Estimated by a model fitted to DFT

Formula; Method; Remark; Work of separation W_sep [J/m^2]
Tc(10-11) [P6_3/mmc] on an AlGaAs2(100) [P-4m2] [zincblende (110)] substrate; surrogate r2SCAN+rVV10; this method failed a lab check: work of separation; 2.96
YAg(110) [Pm-3m] on a TiC(100) [Fm-3m] substrate; surrogate r2SCAN+rVV10; -; 2.42
Ni3B(011) [Pnma] on an YRh2(100) [Fd-3m] substrate; surrogate r2SCAN+rVV10; -; 3.53
Im-3m V(110) on R-3c Al2O3(01-12); surrogate r2SCAN+rVV10; this method failed a lab check: work of separation; 2.31
AlTi4N3(0001) [P6_3/mmc] on a TiC(100) [Fm-3m] substrate; surrogate r2SCAN+rVV10; -; 4.28
I4/mmm TiAl3(101) on P21/c MoO2(100); surrogate r2SCAN+rVV10; -; 2.68
In(101) on TaSi2(10−11) (C40 structure); surrogate r2SCAN+rVV10; this method has passed no lab check, and failed one on pairs that react; 1.7
Cs(110) [Im-3m] on a ZnGa2O4(110) [Fd-3m] substrate; surrogate r2SCAN+rVV10; this method failed a lab check: work of separation; 1.2
Zr2InN(0001) [P6_3/mmc] on a DyH2(111) [Fm-3m] substrate; surrogate r2SCAN+rVV10; -; 2.27
RuAl(100) [Pm-3m] on a CaGe2O5(010) [P-1] substrate; surrogate r2SCAN+rVV10; this method failed a lab check: work of separation; 1.79
NbC(100) [Fm-3m] on an AgSbF6(100) [Ia-3] substrate; surrogate r2SCAN+rVV10; this method failed a lab check: work of separation; 1.2
Be(0001) on PdCoO2(01−12) (delafossite structure); surrogate r2SCAN+rVV10; this method has passed no lab check, and failed one on pairs that react; 2.85
P63/mmc Ta2GaC(0001) on P-31c Ti6O(10-10); surrogate r2SCAN+rVV10; -; 4.36
interface between Zr(0001) and Ta2C(0001) (anti-CdI2 structure); surrogate r2SCAN+rVV10; this method has passed no lab check, and failed one on pairs that react; 4.59
TaB2(10-11) [P6/mmm] on a Cr2AlC(0001) [P6_3/mmc] substrate; surrogate r2SCAN+rVV10; -; 4.55
PaIr3(110) [Pm-3m] on an InGaAs2(112) [P-4m2] [zincblende (110)] substrate; surrogate r2SCAN+rVV10; this method failed a lab check: work of separation; 3.34
LiRhO2(10-14) [R-3m] on a CsAu(100) [Pm-3m] substrate; surrogate r2SCAN+rVV10; -; 0.79
CsPbF3(100) [Pm-3m] on a Sc2O3(100) [Ia-3] substrate; surrogate r2SCAN+rVV10; -; 1.68
ZrGe(001) [Pnma] on a TiSi2(021) [Cmcm] substrate; surrogate r2SCAN+rVV10; -; 2.26
Pnma LaYO3(100) on P21/m TiS3(001); surrogate r2SCAN+rVV10; -; 0.58
Im-3m W(100) on Pmn21 Cu2CdSiS4(110); surrogate r2SCAN+rVV10; this method failed a lab check: work of separation; 2.63
TiSe2(0001) [P-3m1] on a ZrTe(11-20) [P-6m2] substrate; surrogate r2SCAN+rVV10; -; 0.86
YGe(001) [Cmcm] on an AgCd2GaS4(010) [Pmn2_1] substrate; surrogate r2SCAN+rVV10; this method failed a lab check: work of separation; 1.16
Ti9Se2(100) [Pbam] on a Mo3Ge(110) [Pm-3n] substrate; surrogate r2SCAN+rVV10; -; 4.87